Approximate values from a learned model for known or invented materials:

ML-r2SCAN+rVV10 and r2SCAN run on MgLa2Te4 in I-4 finished: effective LO phonon energy ħω_LO = 17.9 meV
ML-r2SCAN+rVV10 and r2SCAN run on SrBiS2F in P4/nmm finished: effective LO phonon energy ħω_LO = 30.4 meV
ML-r²SCAN run on WMoGaYO₉ in #2 finished: effective LO phonon energy ħω_LO = 61.1 meV
ML-r2SCAN+rVV10 and r2SCAN run on K3TaSe4 in Pnma finished: effective LO phonon energy ħω_LO = 15.4 meV